ML estimates (not first-principles results)

At the ML-r²SCAN+rVV10 with HSE06 band edges level, SnSe2 monolayer supported on Cu (110) (remark: this method failed a lab check) shows an n-type Schottky barrier height of 0.22 eV.

According to ML-HSE06 + spin-orbit coupling, the In0.4375Ga0.5625As0.75P0.25–In0.625Al0.375As0.8125P0.1875 heterointerface (substrate: GaAs(001)) (remark: this method failed a lab check) has a CBO (In0.625Al0.375As0.8125P0.1875 − In0.4375Ga0.5625As0.75P0.25) of 0.23 eV.

At the ML-DFT (r2SCAN) level, W2Rh9Al (P4/mmm) shows a ΔH_f of -0.38 eV per atom.

According to ML-r²SCAN+rVV10, Pa-3 CoS2(100) on Pm-3m YbHg(100) (remark: this method failed a lab check) has a work of separation of 2.62 J m-2.

According to ML-DFT (r2SCAN), amorphous Fe71Co9Zr13P7 (remark: a learned potential made the glass) has a density ρ of 7.40 g/cm3.

According to ML-DFT (r2SCAN), tetragonal Na2GaFeO4 (I-4) (remark: without LO-TO splitting) has a top zone-centre optical mode of 706 cm^-1.

According to ML-hybrid DFT (HSE06), monoclinic K4Na6U5Pa5Te20 (C2) has an estimated energy band gap of 0.41 eV.

According to ML-DD-RSH-CAM, W on Nb's site in GaNbO4 (C2/m) (remark: further charges may be stable) has a transition level ε(+/0) measured from the VBM of 4.75 eV.